A fitted model's guesses for materials that may not exist (not first-principles results):

ML-r2SCAN meta-GGA run on orthorhombic Ca3Sc5Zn6 (Pmmn, No. 59) finished: volume = 22 Å³/atom
ML-r2SCAN+rVV10 run on monoclinic K2SbPTe4 (P2/m, No. 10) finished: volume = 33 Å³/atom
ML-r2SCAN meta-GGA run on hexagonal Ca8Co8BiP7 (P-6m2, No. 187) finished: volume = 19 Å³/atom
ML-r2SCAN meta-GGA run on tetragonal Zr5Ge2As (I4/mcm, No. 140) finished: volume = 20 Å³/atom
ML-r2SCAN meta-GGA run on AgMg15Np8O32 (Cm) finished: volume = 12 Å³/atom
ML-r2SCAN meta-GGA run on monoclinic Cs2CeO3 (C2/m, No. 12) finished: volume = 22 Å³/atom
ML-r2SCAN+U run on tetragonal Ba2PaPuO6 (I4/m, No. 87) finished: volume = 17 Å³/atom
ML-r2SCAN meta-GGA run on orthorhombic Hf5ZrCu6 (Cmmm, No. 65) finished: volume = 17 Å³/atom
ML-r2SCAN meta-GGA run on monoclinic Zr12Co3As16S8 (C2/m, No. 12) finished: volume = 19 Å³/atom
ML-r2SCAN meta-GGA run on CoNi2AlSi (R-3m) finished: volume = 11 Å³/atom
ML-r2SCAN+U run on monoclinic Zr2Co3CuO10 (C2/c, No. 15) finished: volume = 10 Å³/atom
ML-r2SCAN+rVV10 run on CuV2Te4 (Fd-3m) finished: volume = 25 Å³/atom
ML-r2SCAN meta-GGA run on hexagonal Cu6ZnSb (P-6m2, No. 187) finished: volume = 13 Å³/atom
ML-r2SCAN meta-GGA run on AuF3 (P3221) finished: volume = 15 Å³/atom
ML-r2SCAN meta-GGA run on CaPt2Sr2 (Im-3m) finished: volume = 28 Å³/atom
ML-r2SCAN meta-GGA run on YCr4Pb5 (Pbcm) finished: volume = 23 Å³/atom
ML-r2SCAN meta-GGA run on tetragonal Dy3NiAs (P42, No. 77) finished: volume = 23 Å³/atom
ML-r2SCAN+rVV10 run on monoclinic Li6Ca3Al2HgS10 (C2/c, No. 15) finished: volume = 19 Å³/atom
ML-r2SCAN meta-GGA run on Mn4Hf7Ga6 (Im-3m) finished: volume = 17 Å³/atom
ML-r2SCAN meta-GGA run on NaTi2SbO6 (R3) finished: volume = 12 Å³/atom
ML-r2SCAN meta-GGA run on rhombohedral Mn3WTe6 (R3, No. 146) finished: volume = 26 Å³/atom
ML-r2SCAN meta-GGA run on orthorhombic Sc3Ga6Ag7Au23 (Immm, No. 71) finished: volume = 18 Å³/atom
ML-r2SCAN+U+rVV10 run on tetragonal CsMnCu2Br5 (I4/mcm, No. 140) finished: volume = 28 Å³/atom
ML-r2SCAN meta-GGA run on tetragonal FeGa2Cu (I4/mmm, No. 139) finished: volume = 13 Å³/atom
ML-HSE06 hybrid DFT run on TaNS (R-3m) finished: volume = 17 Å³/atom
ML-r2SCAN meta-GGA run on tetragonal Ta2MoC2 (P4/mmm, No. 123) finished: volume = 12 Å³/atom
ML-r2SCAN0 run on cubic Sr8Zr7WO24 (Pm-3m, No. 221) finished: volume = 14 Å³/atom
ML-HSE06 hybrid DFT run on triclinic La24GaTi7O48 (P1, No. 1) finished: volume = 16 Å³/atom
ML-r2SCAN meta-GGA run on orthorhombic Nb2Ru (Fmmm, No. 69) finished: volume = 16 Å³/atom
ML-r2SCAN meta-GGA run on monoclinic SrBi2S4 (P21/c, No. 14) finished: volume = 26 Å³/atom
ML-r2SCAN+rVV10 run on C14H15Cl2Br3Zn (P-1) finished: volume = 12 Å³/atom
ML-HSE06 hybrid DFT run on LiInHfO4 (Pnma) finished: volume = 12 Å³/atom